Machine-learning estimates, not calculations

{"formula": "cubic Nb(110) on orthorhombic Te2SO7(110)", "xc": "ML-r2SCAN+rVV10", "remark": "this method failed a lab check: work of separation", "W_sep [J m-2]": 2.84}
{"formula": "trigonal SiTe2(0001) on monoclinic TiO(20-1)", "xc": "ML-r2SCAN+rVV10", "W_sep [J m-2]": 1.87}
{"formula": "cubic TmTl(111) on cubic Si(111)", "xc": "ML-r2SCAN+rVV10", "remark": "this method failed a lab check: work of separation", "W_sep [J m-2]": 2.52}
{"formula": "Sr(111) on TaN-ended TaN(0001) (ε-TaN structure)", "xc": "ML-r2SCAN+rVV10", "remark": "this method has passed no lab check, and failed one on pairs that react", "W_sep [J m-2]": 2.84}